# Values estimated by a neural network for possibly hypothetical materials (not calculations)

When Na2ErRhF9 (C2/c) is calculated with ML-r2SCAN meta-GGA, the electron effective mass is 25.6 m_e. We ran ML-r2SCAN meta-GGA on sodium disilicate (Cmme) and found that its hole mass is 5.6 m_e. We ran ML-r2SCAN meta-GGA on LiHg3Ti3TaO12 (R-3) and found that its bulk modulus is 167 GPa. When YZrAsS5 (P63mc) is calculated with ML-r²SCAN+rVV10, the formation energy is -1.40 eV/atom. We ran ML-r2SCAN meta-GGA on a V_O⁰ center in HfTi2O6 (P42/mnm) (O-rich chemical potentials) and found that its formation energy is 5.71 eV. When the interface between Ti2AlC and Ga2AsSb(001) is calculated with ML-r2SCAN meta-GGA, the interface energy is -0.09 J/m². We ran ML-r²SCAN+rVV10 on a (112)-oriented ordered ZnSe0.5S0.5 surface (P-4m2) and found that its surface energy is 0.60 J/m2. When amorphous Si14.3Al8.6Ti7.1In5.7O64.3 is calculated with ML-r2SCAN meta-GGA (remark: a learned potential made the glass), the static dielectric constant is 8.7.